Estimated by a model fitted to DFT

ML-predicted r2SCAN+rVV10 run on cubic LaS(100) on top of hexagonal CdS(10-10) (remark: this method failed a lab check: work of separation) finished: work of separation = 0.97 J/m²
ML-predicted r2SCAN+rVV10 run on tetragonal Sn(110) on top of rhombohedral RbLuS2(10-14) (remark: this method failed a lab check: work of separation) finished: work of separation = 0.46 J/m²
ML-predicted r2SCAN+rVV10 run on hexagonal Ru(0001) on top of cubic CuAu3(111) finished: work of separation = 3.38 J/m²
ML-predicted r2SCAN+rVV10 run on cubic Ti3InN(110) on top of orthorhombic HfGe2(021) finished: work of separation = 3.69 J/m²
ML-predicted r2SCAN+rVV10 run on orthorhombic LaLuO3(100) on top of cubic CaS(100) finished: work of separation = 0.82 J/m²
ML-predicted r2SCAN+rVV10 run on triclinic HfZrO4(001) [baddeleyite (001)] on top of tetragonal Sm2O2Te(101) finished: work of separation = 1.62 J/m²
ML-predicted r2SCAN+rVV10 run on La-terminated X1 oxyorthosilicate-type La2SiO5(010)–Sr(001) interface (remark: this method failed a lab check: a work of adhesion's change between two substrates) finished: work of separation = 0.74 J/m²
ML-predicted r2SCAN+rVV10 run on Fe2P-type Pd2Si(0001)–AgMg(110) interface (remark: this method has passed no lab check, and failed one on pairs that react) finished: work of separation = 2.4 J/m²
ML-predicted r2SCAN+rVV10 run on cubic La(110) on top of orthorhombic Nb2C(100) finished: work of separation = 3.12 J/m²
ML-predicted r2SCAN+rVV10 run on orthorhombic CuSe2(010) on top of orthorhombic SrV2O6(001) (remark: this method failed a lab check: work of separation) finished: work of separation = 0.39 J/m²
ML-predicted r2SCAN+rVV10 run on cubic Th(111) on top of tetragonal Th2N2Te(101) (remark: this method failed a lab check: work of separation) finished: work of separation = 1.45 J/m²
ML-predicted r2SCAN+rVV10 run on Fm-3m TiC(100) on R-3c IrF3(10-11) (remark: this method failed a lab check: work of separation) finished: work of separation = 2.25 J/m²
ML-predicted r2SCAN+rVV10 run on cubic Ta(100) on top of orthorhombic V3B4(110) finished: work of separation = 4.79 J/m²
ML-predicted r2SCAN+rVV10 run on P63/mmc Ta2GaC(0001) on C2/c BiVO4(110) (remark: this method failed a lab check: work of separation) finished: work of separation = 2.85 J/m²
ML-predicted r2SCAN+rVV10 run on hexagonal NiAs(10-10) on top of monoclinic HfS3(001) (remark: this method failed a lab check: work of separation) finished: work of separation = 0.3 J/m²
ML-predicted r2SCAN+rVV10 run on orthorhombic MoO3(100) on top of rhombohedral LaAlO3(01-12) finished: work of separation = 0.64 J/m²
ML-predicted r2SCAN+rVV10 run on orthorhombic NiSb2(101) on top of cubic Cu(100) finished: work of separation = 1.97 J/m²
ML-predicted r2SCAN+rVV10 run on cubic Bi2Ru2O7(110) on top of tetragonal Sn(100) finished: work of separation = 1.54 J/m²
ML-predicted r2SCAN+rVV10 run on rhombohedral Bi2Te2Se(0001) on top of tetragonal HfO2(101) finished: work of separation = 0.3 J/m²
ML-predicted r2SCAN+rVV10 run on rhombohedral RbNdS2(10-14) on top of cubic Cu3VS4(110) finished: work of separation = 0.83 J/m²
ML-predicted r2SCAN+rVV10 run on P4/mmm Ba2Nb5O9(001) on P6/mmm TaB2(10-11) finished: work of separation = 1.49 J/m²
ML-predicted r2SCAN+rVV10 run on hexagonal MoP(10-10) on top of hexagonal AlN(10-10) (remark: this method failed a lab check: work of separation) finished: work of separation = 1.85 J/m²
ML-predicted r2SCAN+rVV10 run on orthorhombic MoGe2(100) on top of cubic Nb(110) finished: work of separation = 3.93 J/m²
ML-predicted r2SCAN+rVV10 run on tetragonal MoSi2(001) on top of cubic ZrB12(100) finished: work of separation = 3.24 J/m²